## Ba₄As₂S (Fd3̄m), evaluated at temperature T = 300 K
ML-r2SCAN+rVV10 results
lattice contribution to the thermal conductivity: 1.82 W/(m K)

## La₂OS₂ (P2₁/c), evaluated at temperature T = 300 K
ML-DFT-r2SCAN results
lattice contribution to the thermal conductivity: 3.08 W/(m K)

## Ca₁₆Co₈Bi₇AsS₄₈ (I4/m), evaluated at temperature T = 300 K
ML-r2SCAN+U results
lattice contribution to the thermal conductivity: 1.05 W/(m K)

## BaMn₃O₇ (R3̄), evaluated at temperature T = 300 K
ML-r2SCAN+U results
lattice contribution to the thermal conductivity: 13.3 W/(m K)

## AlZr₃F₁₅ (R3̄c), evaluated at temperature T = 300 K
ML-r2SCAN+U results
lattice contribution to the thermal conductivity: 3.37 W/(m K)

## Na₃Li₃Ga₂F₁₂ (Ia3̄d), evaluated at temperature T = 300 K
ML-r2SCAN+U results
lattice contribution to the thermal conductivity: 1.58 W/(m K)

## Ba2LiNi4B2O10 (P-1), at 300 K
ML-r2SCAN+U results
lattice contribution to the thermal conductivity: 2.52 W/(m K)

## YAs₃O₉ (Cc), evaluated at temperature T = 300 K
ML-DFT-r2SCAN results
lattice contribution to the thermal conductivity: 1.07 W/(m K)

## CaGeS₂ (Pmc2₁), evaluated at temperature T = 300 K
ML-DFT-r2SCAN results
lattice contribution to the thermal conductivity: 2.43 W/(m K)

## Ca4RuO6 (R-3c), at 300 K
ML-DFT-r2SCAN results
lattice contribution to the thermal conductivity: 4.9 W/(m K)

## Zn₂GeSiN₄ (C2/m), evaluated at temperature T = 300 K
ML-DFT-r2SCAN results
lattice contribution to the thermal conductivity: 46 W/(m K)

## KBiTe₂ (R3̄m), evaluated at temperature T = 300 K
ML-r2SCAN+rVV10 results
lattice contribution to the thermal conductivity: 1.59 W/(m K)

## NiScAlO₄ (Imma), evaluated at temperature T = 300 K
ML-r2SCAN+U results
lattice contribution to the thermal conductivity: 26.0 W/(m K)

## Ba₂GaAl₃S₈ (Pm), evaluated at temperature T = 300 K
ML-DFT-r2SCAN results
lattice contribution to the thermal conductivity: 1.26 W/(m K)

## Na8SnSb4 (Fd-3m), at 300 K
ML-r2SCAN+rVV10 results
lattice contribution to the thermal conductivity: 0.94 W/(m K)

## KTa₃O₈ (Ibam), evaluated at temperature T = 300 K
ML-DFT-r2SCAN results
lattice contribution to the thermal conductivity: 2.63 W/(m K)

## CaCd₃Se₄ (P4̄3m), evaluated at temperature T = 300 K
ML-r2SCAN+rVV10 results
lattice contribution to the thermal conductivity: 2.24 W/(m K)

## LiCa₃Mg₃(BO₃)₃F₄ (R3m), evaluated at temperature T = 300 K
ML-DFT-r2SCAN results
lattice contribution to the thermal conductivity: 3.20 W/(m K)

## K₂Nd₂MoW₃O₁₆ (Fdd2), evaluated at temperature T = 300 K
ML-DFT-r2SCAN results
lattice contribution to the thermal conductivity: 1.13 W/(m K)

## Co2HfSiO6 (R3), at 300 K
ML-r2SCAN+U results
lattice contribution to the thermal conductivity: 6.9 W/(m K)

## Gd2Al5Fe3Se4O27 (P4mm), at 300 K
ML-DFT-r2SCAN results
lattice contribution to the thermal conductivity: 6.6 W/(m K)

## TlMnAs₃S₆ (P31c), evaluated at temperature T = 300 K
ML-DFT-r2SCAN results
lattice contribution to the thermal conductivity: 0.83 W/(m K)

## LiBaAs (P6̄m2), evaluated at temperature T = 300 K
ML-r2SCAN+rVV10 results
lattice contribution to the thermal conductivity: 4.3 W/(m K)

## Ca₈N₄Se (F4̄3m), evaluated at temperature T = 300 K
ML-DFT-r2SCAN results
lattice contribution to the thermal conductivity: 2.84 W/(m K)

## BaCaF₄ (R3̄m), evaluated at temperature T = 300 K
ML-DFT-r2SCAN results
lattice contribution to the thermal conductivity: 2.97 W/(m K)

## Ho₂ZnB₄O₁₀ (P2₁/c), evaluated at temperature T = 300 K
ML-DFT-r2SCAN results
lattice contribution to the thermal conductivity: 6.3 W/(m K)

## Si8Se2S7O7 (Fm-3m), at 300 K
ML-r2SCAN+rVV10 results
lattice contribution to the thermal conductivity: 3.22 W/(m K)

## Ba₂Fe(CO₃)₂ (P1̄), evaluated at temperature T = 300 K
ML-r2SCAN+U results
lattice contribution to the thermal conductivity: 1.70 W/(m K)

## BaTi₂CdPdO₈ (C2/m), evaluated at temperature T = 300 K
ML-DFT-r2SCAN results
lattice contribution to the thermal conductivity: 2.99 W/(m K)

## HfMoO₄ (C2/m), evaluated at temperature T = 300 K
ML-r2SCAN+U results
lattice contribution to the thermal conductivity: 24.0 W/(m K)

## YB₃O₆ (C2/c), evaluated at temperature T = 300 K
ML-DFT-r2SCAN results
lattice contribution to the thermal conductivity: 5.6 W/(m K)

## Sr2MnTe3As4 (I-42d), at 300 K
ML-DFT-r2SCAN results
lattice contribution to the thermal conductivity: 0.53 W/(m K)